Estimated by a model fitted to DFT

According to surrogate r²SCAN+rVV10, a TaSe3(001)/LaPt2(110) stack has a work of separation of 1.7 J/m².
At the surrogate r²SCAN+rVV10 level, a HfSe2(0001)/Au2O3(010) stack shows a work of separation of 0.9 J/m².
At the surrogate r²SCAN+rVV10 level, P6/mmm NbAu2(10-11) on P4/mmm FePt(001) shows a work of separation of 4.8 J/m².
According to surrogate r²SCAN+rVV10, Pna21 LiB3O5(210) on R-3 CaPdF6(01-12) has a work of separation of 0.6 J/m².
At the surrogate r²SCAN+rVV10 level, an Al(110)/TaTe4(100) stack shows a work of separation of 0.7 J/m².
At the surrogate r²SCAN+rVV10 level, the CuAu(101)/VB(101) interface (remark: this method has passed no lab check, and failed one on pairs that react) shows a work of separation of 3.1 J/m².
At the surrogate r²SCAN+rVV10 level, the Nb(110)/CaTiO3(100) interface (remark: this method failed a lab check: a work of adhesion's change between two substrates) shows a work of separation of 2.1 J/m².
At the surrogate r²SCAN+rVV10 level, a LiGa(110)/Cu2CdSiS4(010) stack (remark: this method failed a lab check: work of separation) shows a work of separation of 0.9 J/m².
According to surrogate r²SCAN+rVV10, Fm-3m Co2MnGe(110) on Immm Sr2PdO3(001) (remark: this method failed a lab check: work of separation) has a work of separation of 1.3 J/m².
According to surrogate r²SCAN+rVV10, a Ti5Al2C3(0001)/TaN(10-11) [P-6m2] stack has a work of separation of 4.1 J/m².
At the surrogate r²SCAN+rVV10 level, the Tl(0001)/Al-terminated LiAlO2(101) interface (remark: this method failed a lab check: a work of adhesion's change between two substrates) shows a work of separation of 0.7 J/m².
At the surrogate r²SCAN+rVV10 level, a LaMg(111)/MgPSe3(0001) stack (remark: this method failed a lab check: work of separation) shows a work of separation of 2.3 J/m².
At the surrogate r²SCAN+rVV10 level, a Ti2GaN(0001)/CaCd2P2(10-11) stack (remark: this method failed a lab check: work of separation) shows a work of separation of 2.8 J/m².
At the surrogate r²SCAN+rVV10 level, an Au(110)/Pt5Se4(001) stack shows a work of separation of 1.4 J/m².
At the surrogate r²SCAN+rVV10 level, an AgCuS(001)/Ag2BaS2(0001) stack shows a work of separation of 0.9 J/m².
At the surrogate r²SCAN+rVV10 level, Pm-3m LaMg(110) on Pmmm KAuO2(010) (remark: this method failed a lab check: work of separation) shows a work of separation of 1.6 J/m².